Estimates for ideal, clean interfaces

{"compound": "cubic calcium sulfide (100) grown on tetragonal tin(IV) fluoride (001)", "method": "surrogate r²SCAN+rVV10", "ideal work of separation (W_sep) [J m-2]": 0.56}